Note: every value here is a machine-learned estimate of the named method's result; none was calculated or measured. Some random noise has been added.

The table lists the estimated r2SCAN+rVV10 relaxed work of separation (cost per unit area of detaching the film, with the impurity on the more favourable face) for the Ta(110)-on-Mn5Si3-structured Ti5Si3(10-10) interface carrying 0.90 ML of C (remark: this method has passed no lab check, and failed one on pairs that react) as 3.3 J m-2.
In the estimated r²SCAN description of one Mo atom in an interstitial position at the boundary between SiGe(001) and a film of Er5Si3 (Mn5Si3 type) (remark: an idealized interface), the best-site segregation energy (interface minus semiconductor interior) is -2.8 eV.
We report the estimated HSE06 association energy (positive if bound) for neutral pair from neutral constituents for Ni_i–N_i in zinc telluride (ZnTe) as 2.37 eV.
The estimated HSE06 number for the complex binding energy for neutral defects (positive = bound) of the In$_{\mathrm{Ge}}$-Ag$_{\mathrm{i}}$ associate in Ge is 1.60 eV.
For H replacing O complexed with the Zr vacancy (H_O–V_Zr) in zircon (ZrSiO4), the estimated HSE06 binding energy (positive if they attract) (between neutral defects) is about 2.3 eV.
[estimated r2SCAN+rVV10] The film-substrate work of separation (including relaxation, with the impurity remaining on the surface where it is more stable) for the In(101)/paratellurite-structured TeO2(101) interface after the addition of H impurities at 1.2e15 cm⁻² (remark: this method failed a lab check: a work of adhesion's change between two substrates) is 0.28 J m-2.
When a substitutional Mg atom at the interface of Si(110) with an overlayer of Nb3Rh (relaxed from COD 1538197) (remark: an idealized interface) is treated with estimated r²SCAN, the solute segregation energy (energy with the dopant at its preferred interface site less that with it in the semiconductor) is -3.5 eV.
In estimated HSE06, the pairing energy for neutral defects (positive means attraction) associated with the lithium–magnesium complex (Li<sub>Si</sub>–Mg<sub>Ge</sub>) in zinc-blende Si<sub>0.5</sub>Ge<sub>0.5</sub> (No. 216, an ordered alloy) is 2.4 eV.
The estimated r2SCAN+rVV10 functional places the separation energy per unit area (after relaxation, impurity kept on the side that minimizes the energy) for a layer of In(101) on a substrate of rock salt-structured VC(110) with a sheet density of 1.3e15 H atoms per cm² sandwiched between them (remark: this method has passed no lab check, and failed one on pairs that react) at 0.9 J m-2.
